Surrogate-model predictions

- Ag(001)/Mn5Si3-structured Ti5Si3(10−10) interface: ML-predicted r2SCAN+rVV10 (remark: this method has passed no lab check, and failed one on pairs that react) work of separation 2.46 J/m²
- Pb(001) on TiO2(001) (anatase structure): ML-predicted r2SCAN+rVV10 (remark: this method failed a lab check: a work of adhesion's change between two substrates) work of separation 0.51 J/m²
- tetragonal Zr3Si(110) on a fcc Pt(110) substrate: ML-predicted r2SCAN+rVV10 work of separation 6.15 J/m²
- orthorhombic PdGe(111) on an orthorhombic ScAlO3(100) substrate: ML-predicted r2SCAN+rVV10 (remark: this method failed a lab check: work of separation) work of separation 1.03 J/m²
- cubic TiN(100) on a marcasite-type CuSe2(101) substrate: ML-predicted r2SCAN+rVV10 work of separation 1.12 J/m²
- tetragonal Zr2Si(101) on a tetragonal TiAlN2(001) [rock salt (100)] substrate: ML-predicted r2SCAN+rVV10 work of separation 2.1 J/m²
- cubic RuAl(100) on a half-Heusler ZrCoBi(100) substrate: ML-predicted r2SCAN+rVV10 (remark: this method failed a lab check: work of separation) work of separation 3.9 J/m²
- cubic VH2(110) on a hexagonal MoSe2(0001) substrate: ML-predicted r2SCAN+rVV10 (remark: this method failed a lab check: work of separation) work of separation 1.06 J/m²